{"formula": "LiSbBr4F2", "sg": "R-3", "xc": "ML-r²SCAN", "high-frequency dielectric constant ε∞ (r2SCAN)": 3.22}
{"formula": "BeZn₂SrO₄", "sg": "P2₁, no. 4", "xc": "ML-r²SCAN", "ε∞": 3.63}